# Output of a DFT surrogate for materials that may not exist (not simulated directly)

Calculations on the (101) surface of Ga4SnO8 (space group P2/m) (from the bulk band edges) with ML-HSE06 hybrid DFT yield a VBM depth below vacuum of 9.61 eV. With ML-r2SCAN meta-GGA, we obtain for dilute-limit Al incorporation in Ru (space group P6₃/mmc) an E_sol relative to the pure solute element of -0.64 eV.